Estimated by a model fitted to DFT

{"formula": "AgGaTe2(110) with a FeRh(100) overlayer", "xc": "ML-predicted r2SCAN+rVV10", "remark": "this method failed a lab check: work of separation", "work of separation [J/m²]": 2.1}
{"formula": "film of Sr(111) on InTaO4(010)", "xc": "ML-predicted r2SCAN+rVV10", "remark": "this method failed a lab check: a work of adhesion's change between two substrates", "work of separation [J/m²]": 2.37}